Calculated results with some random noise added

approximate DFT-HSE06 run on 4H-silicon carbide, Be_{Si}–F_{i} pair (remark: Be_Si–F_i can rearrange into a lower defect) finished: binding energy (positive if they attract) (between neutral defects) = 4.65 eV
approximate DFT-HSE06 run on B1 magnesium oxide, Sc_{Mg}–V_{O} pair finished: binding energy (positive if they attract) (between neutral defects) = 0.23 eV
approximate DFT-HSE06 run on cubic boron arsenide, Si_{As}–H_{i} pair finished: binding energy (positive if they attract) (Si_As(-1) + H_i(-1) → Si_As–H_i(-2)) = -0.24 eV
approximate DFT-HSE06 run on rhombohedral perovskite lanthanum aluminate, Mg_{Al}–H_{i} pair finished: binding energy (positive if they attract) (Mg_Al(-1) + H_i(+1) → Mg_Al–H_i(0)) = 0.62 eV
approximate DFT-HSE06 run on low quartz (silica), N_{O}–Sn_{Si} pair (remark: the host may rearrange around N_O–Sn_Si(+2)) finished: binding energy (positive if they attract) (N_O(+1) + Sn_Si(0) + h⁺ → N_O–Sn_Si(+2)) = 0.96 eV
approximate DFT-HSE06 run on HfZrO4 (Pc), C on O's site next to interstitial H, an ordered alloy (remark: the host may rearrange around C_O(+4)) finished: binding energy (positive if they attract) (C_O(+4) + H_i(+1) → C_O–H_i(+5)) = 0.1 eV
approximate DFT-HSE06 run on HfSiO4 (I41/amd), La on Hf's site next to La on Hf's site finished: binding energy (positive if they attract) (Fermi level at the valence band's top) = -0.13 eV
approximate DFT-HSE06 run on diamond cubic Si (Fd-3m), Ge on Si's site next to interstitial Cl finished: binding energy (positive if they attract) (Ge_Si(0) + Cl_i(0) → Ge_Si–Cl_i(0)) = -0.06 eV
approximate DFT-HSE06 run on zinc-blende gallium arsenide (F-43m), O_{As}–Si_{Ga} pair (remark: the host may rearrange around O_As(-1)) finished: binding energy (positive if they attract) (O_As(-1) + Si_Ga(+1) → O_As–Si_Ga(0)) = 0.62 eV
approximate DFT-HSE06 run on hexagonal gallium nitride, Ca_{Ga}–Fe_{Ga} pair finished: binding energy (positive if they attract) (Ca_Ga(-1) + Fe_Ga(0) → Ca_Ga–Fe_Ga(-1)) = 0.47 eV
approximate DFT-HSE06 run on corundum (alumina), Ge_{Al}–Y_{Al} pair finished: binding energy (positive if they attract) (Fermi level at mid-gap) = 0.42 eV
approximate DFT-HSE06 run on h-BN (P63/mmc), C on N's site next to a vacancy of B (remark: C_N–v_B(-3) may not be converged; C_N–v_B can rearrange into a lower defect; v_B(-3) may not be converged; v_B can rearrange into a lower defect) finished: binding energy (positive if they attract) (Fermi level at the conduction band's bottom) = -1.54 eV
approximate DFT-HSE06 run on monoclinic HfO2 (P21/c), La on Hf's site next to Sc on Hf's site finished: binding energy (positive if they attract) (Fermi level at the conduction band's bottom) = -0.16 eV
approximate DFT-HSE06 run on monoclinic zirconia, C_{O}–Y_{Zr} pair finished: binding energy (positive if they attract) (between neutral defects) = 2.57 eV
approximate DFT-HSE06 run on wurtzite aluminum nitride, S_{N}–Si_{Al} pair finished: binding energy (positive if they attract) (between neutral defects) = 1.44 eV
approximate DFT-HSE06 run on bixbyite In2O3 (Ia-3), N on O's site next to Ti on In's site finished: binding energy (positive if they attract) (N_O(+1) + Ti_In(+1) → N_O–Ti_In(+2)) = 0.7 eV
approximate DFT-HSE06 run on β-gallium oxide, Fe_{Ga}–Hf_{Ga} pair finished: binding energy (positive if they attract) (between neutral defects) = 0.69 eV
approximate DFT-HSE06 run on Si2N2O (Cmc21), B on Si's site next to P on Si's site finished: binding energy (positive if they attract) (B_Si(-1) + P_Si(-1) → B_Si–P_Si(-2)) = -0.05 eV
approximate DFT-HSE06 run on cubic yttrium oxide (Ia-3), Ge_{Y}–H_{i} pair finished: binding energy (positive if they attract) (Fermi level at mid-gap) = 0.4 eV
approximate DFT-HSE06 run on zinc-blende gallium phosphide (F-43m), N_{P}–H_{i} pair finished: binding energy (positive if they attract) (N_P(0) + H_i(-1) → N_P–H_i(-1)) = 0.54 eV
approximate DFT-HSE06 run on tetragonal strontium titanate (I4/mcm), Al_{Ti}–H_{i} pair (remark: sensitive to the host's soft mode; the perfect host can distort, which the reference lacks) finished: binding energy (positive if they attract) (Al_Ti(-1) + H_i(+1) → Al_Ti–H_i(0)) = 0.38 eV
approximate DFT-HSE06 run on A-type lanthanum oxide, Al_{La}–N_{O} pair (remark: the host may rearrange around N_O(+2)) finished: binding energy (positive if they attract) (Al_La(0) + N_O(+2) → Al_La–N_O(+2)) = 0.85 eV
approximate DFT-HSE06 run on 2H-tungsten diselenide, Cl_{Se}–Cl_{Se} pair (remark: Cl_Se–Cl_Se(+2) has its parts in two layers) finished: binding energy (positive if they attract) (Fermi level at mid-gap) = -0.28 eV
approximate DFT-HSE06 run on rutile TiO2 (P42/mnm), Ga on Ti's site next to Mg on Ti's site (remark: sensitive to the host's soft mode) finished: binding energy (positive if they attract) (Fermi level at the host's own trapped electron's level) = 0.25 eV
approximate DFT-HSE06 run on rutile tin dioxide (P42/mnm), In_{Sn}–In_{Sn} pair finished: binding energy (positive if they attract) (In_Sn(-1) + In_Sn(0) → In_Sn–In_Sn(-1)) = 0.08 eV
approximate DFT-HSE06 run on diamond (carbon), As_{C}–As_{C} pair (remark: As_C–As_C(0) has rearranged away from the named sites; the host may rearrange around As_C–As_C(0); As_C–As_C(0) may not be converged) finished: binding energy (positive if they attract) (As_C(0) + As_C(0) → As_C–As_C(0)) = 1.37 eV